formula  space group  method  remark  result
Y3Cu9NiAg  P-6  ML-r²SCAN  -  predicted energy band gap 0.00 eV
cubic YN(100) with an orthorhombic HfSi₂(010) overlayer  -  ML-r2SCAN+rVV10  this method failed a lab check  ideal work of separation (W_sep) 1.94 J/m²